Surrogate-model predictions

{"compound": "rhodium (111) on TiAl-terminated Ti3AlN (001)", "method": "ML-predicted r2SCAN+rVV10", "remark": "this method has passed no lab check, and failed one on pairs that react", "work of separation (WoS) [J m⁻²]": 4.8}
{"compound": "L10 platinum manganese (101) deposited on monoclinic gallium oxide (100)", "method": "ML-predicted r2SCAN+rVV10", "remark": "this method failed a lab check: work of separation", "work of interfacial separation [J m⁻²]": 1.1}
{"compound": "cubic YPt3 (100) deposited on orthorhombic cobalt digermanide (110)", "method": "ML-predicted r2SCAN+rVV10", "work of interfacial separation [J m⁻²]": 3.9}
{"compound": "tantalum nitride (10-10) [P-62m] deposited on cubic lanthanum aluminate (110)", "method": "ML-predicted r2SCAN+rVV10", "remark": "this method failed a lab check: work of separation", "work of interfacial separation [J m⁻²]": 3}
{"compound": "cubic iron(II,III) oxide (100) deposited on hexagonal beryllium (0001)", "method": "ML-predicted r2SCAN+rVV10", "work of interfacial separation [J m⁻²]": 1.6}
{"compound": "cubic lanthanum tristannide (110) deposited on rhombohedral LaCuO3 (10-14)", "method": "ML-predicted r2SCAN+rVV10", "work of interfacial separation [J m⁻²]": 2.9}
{"compound": "P63/mcm Y5Si3(10-10) on Fm-3m Ag(100)", "method": "ML-predicted r2SCAN+rVV10", "work of interfacial separation [J m⁻²]": 2.2}
{"compound": "Fm-3m CaO(100) on R-3m LiCoO2(0001)", "method": "ML-predicted r2SCAN+rVV10", "work of interfacial separation [J m⁻²]": 1.5}
{"compound": "hexagonal Ti3Se4 (10-10) deposited on tetragonal pentatungsten trisilicide (101)", "method": "ML-predicted r2SCAN+rVV10", "work of interfacial separation [J m⁻²]": 2.5}
{"compound": "silica (001) [I-42d] deposited on trigonal CaZn2As2 (0001)", "method": "ML-predicted r2SCAN+rVV10", "work of interfacial separation [J m⁻²]": 1.1}
{"compound": "orthorhombic palladium disulfide (001) deposited on hexagonal molybdenum diselenide (0001)", "method": "ML-predicted r2SCAN+rVV10", "work of interfacial separation [J m⁻²]": 0.4}
{"compound": "hexagonal tantalum diboride (10-12) deposited on cubic tin telluride (110)", "method": "ML-predicted r2SCAN+rVV10", "remark": "this method failed a lab check: work of separation", "work of interfacial separation [J m⁻²]": 1.7}
{"compound": "tantalum (110) on calcium titanate (001)", "method": "ML-predicted r2SCAN+rVV10", "remark": "this method failed a lab check: a work of adhesion's change between two substrates", "work of separation (WoS) [J m⁻²]": 2.2}
{"compound": "cubic MgAu (110) deposited on hexagonal Sc5Si3 (0001)", "method": "ML-predicted r2SCAN+rVV10", "work of interfacial separation [J m⁻²]": 2.1}
{"compound": "P4/mmm TaRu(101) on Fm-3m ThGe(100)", "method": "ML-predicted r2SCAN+rVV10", "work of interfacial separation [J m⁻²]": 3.1}
{"compound": "Fm-3m SrF2(110) on Fm-3m Rb2Se(110)", "method": "ML-predicted r2SCAN+rVV10", "work of interfacial separation [J m⁻²]": 0.6}
{"compound": "P3121 BeF2(10-11) on P21/c NdCuS2(001)", "method": "ML-predicted r2SCAN+rVV10", "work of interfacial separation [J m⁻²]": 0.8}
{"compound": "I4/mmm NbGa3(112) on Pbam Ru5Si3(010)", "method": "ML-predicted r2SCAN+rVV10", "work of interfacial separation [J m⁻²]": 3.6}
{"compound": "Pm-3m YAg(111) on P4/mmm TaRu(110)", "method": "ML-predicted r2SCAN+rVV10", "work of interfacial separation [J m⁻²]": 3.1}
{"compound": "monoclinic Pt6Si5 (001) deposited on tetragonal Zr2Ni (211)", "method": "ML-predicted r2SCAN+rVV10", "work of interfacial separation [J m⁻²]": 4.2}
{"compound": "P3121 BaZnO2(10-12) on Fm-3m SnF3(100)", "method": "ML-predicted r2SCAN+rVV10", "work of interfacial separation [J m⁻²]": 1.5}
{"compound": "trigonal BaMg2As2 (0001) deposited on chalcopyrite silver aluminum telluride (101)", "method": "ML-predicted r2SCAN+rVV10", "work of interfacial separation [J m⁻²]": 0.6}
{"compound": "cubic vanadium nitride (100) deposited on cubic Pd3Sn (111)", "method": "ML-predicted r2SCAN+rVV10", "work of interfacial separation [J m⁻²]": 1.6}
{"compound": "rhombohedral arsenic (0001) deposited on cubic gallium phosphide (111)B", "method": "ML-predicted r2SCAN+rVV10", "remark": "this method failed a lab check: work of separation", "work of interfacial separation [J m⁻²]": 0.6}
{"compound": "Fm-3m Pt(111) on P4/mmm MnGa(001)", "method": "ML-predicted r2SCAN+rVV10", "work of interfacial separation [J m⁻²]": 5.3}
{"compound": "hexagonal Ti2InN (0001) deposited on rosiaite-type lead metaantimonate (11-20)", "method": "ML-predicted r2SCAN+rVV10", "remark": "this method failed a lab check: work of separation", "work of interfacial separation [J m⁻²]": 5}
{"compound": "perovskite lanthanum lutetium oxide (100) deposited on α-Ge3N4 (10-10)", "method": "ML-predicted r2SCAN+rVV10", "work of interfacial separation [J m⁻²]": 2.3}
{"compound": "I41/amd LuVO4(100) on P-3m1 CaMg2N2(0001)", "method": "ML-predicted r2SCAN+rVV10", "work of interfacial separation [J m⁻²]": 0.9}
{"compound": "titanium aluminide (101) on magnesium gallate (001)", "method": "ML-predicted r2SCAN+rVV10", "remark": "this method failed a lab check: a work of adhesion's change between two substrates", "work of separation (WoS) [J m⁻²]": 1.3}
{"compound": "cubic scandium trialuminide (110) deposited on tetragonal Na2HgO2 (110)", "method": "ML-predicted r2SCAN+rVV10", "remark": "this method failed a lab check: work of separation", "work of interfacial separation [J m⁻²]": 2.5}
{"compound": "monoclinic manganese phosphorus trisulfide (001) deposited on cubic cesium hexafluorogermanate (111)", "method": "ML-predicted r2SCAN+rVV10", "work of interfacial separation [J m⁻²]": 0.2}
{"compound": "P6/mmm AlB2(0001) on Pnna BiTaO4(100)", "method": "ML-predicted r2SCAN+rVV10", "remark": "this method failed a lab check: work of separation", "work of interfacial separation [J m⁻²]": 1.8}